crystal, space group, theory, C_abs/V of a small sphere in water (400–700 nm) [μm²/μm³]
orthorhombic MgZn4Cu6Sn, Cmcm, ML-r²SCAN, 14
monoclinic LiSr2HgSnBi, C2, ML-r²SCAN, 13
tetragonal SrYIn2, P4/mmm, ML-r²SCAN, 18
orthorhombic Sr2Ca2AlZn4Co, Pmc21, ML-r²SCAN, 27
hexagonal Sc2Au, P63/mmc, ML-r²SCAN, 19
tetragonal Al4Au5Ge, P4/mmm, ML-r²SCAN, 9
cubic RhZnGe, F-43m, ML-r²SCAN, 25
monoclinic Na2AgCu2Cl6, C2/m, ML-r2SCAN+U+rVV10, 4.3
BaRhAgAs, P4/nmm, ML-r²SCAN, 25
Pt8In2As, P4/mmm, ML-r²SCAN, 13
tetragonal La4Co, I41/amd, ML-r²SCAN, 17
MnZn40Ru3Au, R-3m, ML-r²SCAN, 10